A fitted model's guesses for known or invented materials (not simulated directly)

With ML-r²SCAN+rVV10, we obtain for Pd(111) in contact with KBr(110) (remark: this method failed a lab check) a work of separation of 0.7 J/m². With ML-r²SCAN+rVV10, we obtain for Pt(111) in contact with rock salt-structured TaN(001) (remark: this method failed a lab check) a work of separation of 4.2 J/m². With ML-r²SCAN+rVV10, we obtain for In(101) in contact with SrO(110) (remark: this method failed a lab check) a work of separation of 1.3 J/m². With ML-r²SCAN+rVV10, we obtain for Cr(110) in contact with MoSi2(001) (remark: this method failed a lab check) a work of separation of 4.2 J/m².